Neural-network predictions.

ML-r2SCAN run on trigonal Si2OsSe6 (P3) finished: mean lattice thermal conductivity with one isotope of each element at 300 K by the Boltzmann equation in r2SCAN = 7.0 W/(m K)
ML-r2SCAN run on orthorhombic calcium peroxide (Immm), T = 300 K finished: isotopically pure lattice thermal conductivity = 11.7 W/(m K)